Estimated by a model fitted to DFT

compound & system & functional & energy barrier for diffusion (excluding formation) [eV] \\
\hline
4H-SiC & -1 state of O_C with a neighbouring V_C & ML-estimated r2SCAN & 3.61 \\